Estimates, from a fitted model

# ML-estimated elastic constant C44 [GPa]; ML-estimated volume per atom [Å³]; ML-estimated thermal conductivity k [W/m·K]; ML-estimated formation enthalpy [eV/atom]; ML-estimated volume modulus [GPa]
ordered K3Mg1.5Zn0.5H3S5 | 10 22 1.4 -1.08 20.5
BaMn2Ga9 | 48 18.8 7.6 -0.25 67
barium thallium cobalt fluoride Ba3Tl5Co2F15 | 18 17.5 0.9 -2.74 42.3
intermetallic Sc2Fe7 (space group R-3m) | 69 13.7 18 -0.18 131
Zn0.41Hg0.59Se | 18 26 0.9 -0.47 56
TaB2Mo5 | 160 13.1 32 -0.36 289
europium barium oxide Eu0.9Ba0.1O | 49 17.5 1.9 -3.13 102
intermetallic IrCu4 | 73 12.3 50 0.03 177
CaNi(CO3)2 | 45 10.4 4.9 -1.99 104
intermetallic Ti3Rh (space group P63/mmc) | 19 15.7 10 -0.49 146
scandium aluminum gallium fluoride Sc1.9Al0.1GaF9 | 28 14.8 5.4 -3.81 66
Er5SnPd2 | 31 25 3.0 -0.79 71
Rb2SeBr6 | 9 32 0.56 -1.03 16.1
Nb0.32W0.68 | 100 16.8 74 -0.01 279
Y0.91Se1.94O0.06 | 29 23 5.0 -1.77 72
potassium silver selenide KAg5Se3 | 15 23 0.25 -0.37 42.2
cesium lithium cobalt oxide Cs0.0201Li0.6499CoO2 | 38 9.5 6.2 -1.57 103
CdAgCl3 | 7.7 23 0.58 -1.06 29.2
lanthanum rhodium silicide LaRh2Si2 | 90 17.4 19 -1.06 120
cobalt nickel oxide Co1.425Ni1.425O4 | 78 9.3 7.7 -1.25 176
cesium lithium hafnium fluoride Cs0.2Li1.8HfF6 | 33 12.4 2.2 -3.72 42.2
intermetallic Ti0.17V0.83 | 44 14.4 16 -0.04 146
intermetallic ErCoAl | 49 17.7 12 -0.46 91
intermetallic Cd2Sn | 16 26 38 -0.01 45.9